Estimates, from a fitted model

For each compound: ML-estimated formation energy [eV atom⁻¹]; ML-estimated highest phonon frequency [cm⁻¹]; ML-estimated Debye characteristic temperature [K]; ML-estimated thermal conductivity [W/mK]; ML-estimated mean atomic volume [Å³]
CaMnGeO5 -2.4 794 530 4.21 11.59
Zr0.97Se1.84S0.16 (P-3m1) -1.5 292 224 4.30 24.8
Te2Mo3Pb3S7Br16 -0.59 448 137 0.54 29.4
Cd0.3Mg0.7O -2.5 543 598 6.7 10.53
TiCO3 -2.3 1365 485 6.2 11.13
Mn2Bi 0.03 220 172 3.71 20.1
VSnIr2 -0.32 238 263 5.6 15.36
Na4SO5 -2.0 1067 440 2.38 12.61